This document contains no calculations or measurements, only machine-learned estimates of what each named method would give. Some random noise has been added.

Question: For Sn(100) on rhenium diboride-type ReB2(11-20) with S at a coverage of 1.17 ML between them (remark: not checked against measurements), what is the relaxed separation work in ML-estimated r2SCAN? Answer: 0.0 J/m2.
The ML-estimated r2SCAN result for the relaxed work of separation of a film of NiAl(110) on Co2Si-type Ni2Si(210) with Cl at a coverage of 0.14 ML at the interface (remark: not checked against measurements) is 0.9 J/m².
Property: work of separation (relaxed, with the impurity staying on whichever surface gives the lower energy); system: the Cu(001)-on-rock salt-type ZrC(110) interface carrying an amount of H equivalent to 1/4 ML (remark: this method has passed no lab check, and failed one on pairs that react); ML-estimated r2SCAN+rVV10 value: 2.6 J/m².
The separation energy per unit area (after relaxation, impurity kept on the side that minimizes the energy) that ML-estimated r2SCAN assigns to the Rh(001)/rutile-type IrO2(100) junction incorporating 1.1e15 atoms/cm² of Al (remark: not checked against measurements) is 3.18 J/m².
